Machine-learning estimates, not calculations

film of Nd(0001) (P6_3/mmc) on TaSb2(10-1) (C2/m) by surrogate r2SCAN+rVV10 → work of separation (WoS) 2.07 J/m2
film of LuPd(100) (Pm-3m) on AlF3(01-12) (R-3c) by surrogate r2SCAN+rVV10 (remark: this method failed a lab check: work of separation) → work of separation (WoS) 1.27 J/m2
film of Rh(100) (Fm-3m) on CdAs2O6(10-12) (P-31m) by surrogate r2SCAN+rVV10 (remark: this method failed a lab check: work of separation) → work of separation (WoS) 1.8 J/m2
P63/mmc Nb2AlC(0001) on P63/mmc Zn(10-10) by surrogate r2SCAN+rVV10 → work of separation (WoS) 3.57 J/m2
film of Ta6S(100) (C2/c) on Gd3GaO6(110) (Cmc2_1) by surrogate r2SCAN+rVV10 (remark: this method failed a lab check: work of separation) → work of separation (WoS) 2.03 J/m2
film of SrNbO3(100) (Pnma) on PrPt2(110) (Fd-3m) by surrogate r2SCAN+rVV10 → work of separation (WoS) 2.75 J/m2
film of BaSnO3(110) (Pm-3m) on ZnSe(100) (F-43m) by surrogate r2SCAN+rVV10 → work of separation (WoS) 0.89 J/m2
film of Sm(0001) (P6_3/mmc) on InSe(0001) (R3m) by surrogate r2SCAN+rVV10 (remark: this method failed a lab check: work of separation) → work of separation (WoS) 1.98 J/m2